At the ML-r2SCAN level, Rh₃PdSnGa₁₀ (P4/mmm, tetragonal) shows a bulk modulus of 108 GPa.
According to ML-r2SCAN, PdAl₄Ca (Pmma, orthorhombic) has a bulk modulus of 79 GPa.